1. Rh4Sb3As in Pm: ML-DFT (r2SCAN) R(550 nm) 50.8 %
2. Rb$_{2}$Ce$_{3}$Tl$_{3}$AgI$_{18}$ in No. 163: ML-hybrid DFT (HSE06) predicted smallest direct gap including spin–orbit coupling (SOC) 0.90 eV
3. Fm-3m NbN(100) on P-421m BaS3(100), fit 2: ML-r²SCAN+rVV10 minimum interfacial distance 2.40 Å
4. Mg$_{12}$PtIn$_{3}$ in No. 123: ML-DFT (r2SCAN) lowest bulk plasmon energy 11.5 eV